Rough figures, taken from calculations and perturbed at random.

Using approximate r²SCAN, we find that the 3D migration barrier for vacancy-assisted diffusion of substitutional Al on B sites in zinc-blende BN (triply negative) is 3.22 eV.
If you need the pair binding energy for Zn_Ga[+] + Li_i[+] → (Zn_Ga–Li_i)[2+] (positive if bound) for Zn on Ga's site next to interstitial Li in beta-Ga2O3 (C2/m), approximate PBE0 gives about 0.1 eV.
Q: What is the approximate r²SCAN 3D migration barrier for Br migration by the interstitial mechanism in CaF2 (Fm-3m, fluorite-type, charge +1)? A: about 1.14 eV.
For the B-P pair (B_C–P_C) in cubic diamond (C), we find the approximate r²SCAN minimum computed energy of the pair at 2.52 Å relative to the pair at its shortest separation (total charge 0) to be about -0.33 eV.
Within approximate r2SCAN+rVV10, the rigid work of separation for CuZn(110)/ML InSe comes to 0.20 J m⁻².
Using approximate r²SCAN, we find that the (0/−) defect level above the top of the valence band for the F-Si pair (F_O–Si_Y) in cubic Y2O3 is about 4.14 eV.
The value we adopt for the approximate r²SCAN (2+/+) defect level above the top of the valence band of the F-F pair (F_O–F_i) in monoclinic ZrO2 (remark: F_O–F_i(+2) can rearrange into a lower defect; F_O–F_i can rearrange into a lower defect) is about -0.5 eV.
